{"compound": "SrCaAu2Tl", "space_group": "I-4m2", "method": "ML-r2SCAN", "predicted electronic band gap [eV]": 0.00}
{"compound": "Rb2SnS2", "space_group": "No. 14", "method": "ML-DD-r²SCANH with spin-orbit coupling", "predicted electronic band gap [eV]": 2.93}
{"compound": "AgCuGa2O4", "space_group": "No. 187", "system": "Ir_Ag, in the growth environment that most promotes this defect", "method": "ML-r²SCAN with HSE06 band edges", "remark": "further charges may be stable", "formation energy (EF = Eg/2) [eV]": 3.29}
{"compound": "LiUSe3", "space_group": "R-3", "method": "ML-HSE06", "predicted electronic band gap [eV]": 1.79}
{"compound": "Nb6FeSi2", "space_group": "No. 189", "method": "ML-r2SCAN", "predicted electronic band gap [eV]": 0.00}
{"compound": "Na6Ca2Cd3Ag4S10", "space_group": "No. 2", "method": "ML-HSE06", "predicted electronic band gap [eV]": 2.23}
{"compound": "R-3m Bi4Se3(0001)/R-3 CaPdF6(01-12) stack", "method": "ML-r²SCAN+rVV10 with HSE06 band edges", "remark": "this method failed a lab check", "Schottky barrier to the conduction band [eV]": 0.69}
{"compound": "YMgCu4", "space_group": "No. 65", "system": "neutral Vac_Y, yttrium-rich environment", "method": "ML-r2SCAN", "E_form [eV]": 3.15}